Machine-learning estimates, not calculations

{"compound": "NbP (103)/Ta2B (101) interface", "method": "ML-r²SCAN+rVV10", "work per unit area to separate the interface into two free surfaces [J m⁻²]": 3.9}
{"compound": "I4/mcm Zr2Ni(110) on R-3m PdCoO2(01-12)", "method": "ML-r²SCAN+rVV10", "work per unit area to separate the interface into two free surfaces [J m⁻²]": 4.42}
{"compound": "Si (100)/ZnGeAs2 (100) interface", "method": "ML-r²SCAN+rVV10", "work per unit area to separate the interface into two free surfaces [J m⁻²]": 1.65}
{"compound": "PdCoO2 (01-12)/Mo2C (101) interface", "method": "ML-r²SCAN+rVV10", "work per unit area to separate the interface into two free surfaces [J m⁻²]": 3.03}
{"compound": "Pt2Ge3 (100)/MgB7 (001) interface", "method": "ML-r²SCAN+rVV10", "remark": "this method failed a lab check: work of separation", "work per unit area to separate the interface into two free surfaces [J m⁻²]": 3.24}
{"compound": "YMg (100)/tetragonal HfO2 (001) interface", "method": "ML-r²SCAN+rVV10", "remark": "this method failed a lab check: work of separation", "work per unit area to separate the interface into two free surfaces [J m⁻²]": 1.92}
{"compound": "LaTe (100)/Ho (0001) interface", "method": "ML-r²SCAN+rVV10", "work per unit area to separate the interface into two free surfaces [J m⁻²]": 1.39}
{"compound": "Pt2Si3 (0001)/Ba2NF (0001) interface", "method": "ML-r²SCAN+rVV10", "remark": "this method failed a lab check: work of separation", "work per unit area to separate the interface into two free surfaces [J m⁻²]": 1.14}
{"compound": "I4/mmm Mn3Ga(001) on I-4 Ni3P(100)", "method": "ML-r²SCAN+rVV10", "work per unit area to separate the interface into two free surfaces [J m⁻²]": 3.73}
{"compound": "Pm-3m TmTl(110) on Cmce P(010)", "method": "ML-r²SCAN+rVV10", "remark": "this method failed a lab check: work of separation", "work per unit area to separate the interface into two free surfaces [J m⁻²]": 1.56}
{"compound": "Hf3Al3C5 (0001)/MgH2 (110) interface", "method": "ML-r²SCAN+rVV10", "remark": "this method failed a lab check: work of separation", "work per unit area to separate the interface into two free surfaces [J m⁻²]": 1.59}
{"compound": "Cs2ZrCl6 (110)/HfS3 (001) interface", "method": "ML-r²SCAN+rVV10", "work per unit area to separate the interface into two free surfaces [J m⁻²]": 0.17}
{"compound": "TaSe3 (001)/Ca3BiN (110) interface", "method": "ML-r²SCAN+rVV10", "remark": "this method failed a lab check: work of separation", "work per unit area to separate the interface into two free surfaces [J m⁻²]": 1.11}
{"compound": "WN (0001)/Ni (111) interface", "method": "ML-r²SCAN+rVV10", "work per unit area to separate the interface into two free surfaces [J m⁻²]": 5.53}
{"compound": "P-3m1 PtSe2(0001) on F-43m GaN(111)A", "method": "ML-r²SCAN+rVV10", "remark": "this method failed a lab check: work of separation", "work per unit area to separate the interface into two free surfaces [J m⁻²]": 1.34}
{"compound": "Fd-3m HfMo2(111) on R3m MoS2(0001)", "method": "ML-r²SCAN+rVV10", "remark": "this method failed a lab check: work of separation", "work per unit area to separate the interface into two free surfaces [J m⁻²]": 2.38}